Estimated by a model fitted to DFT

surrogate HSE06 gives a complex of an extra, interstitial Cr atom and a H interstitial in HfO2 (space group Pca21) a binding energy of the neutral pair of 1.96 eV.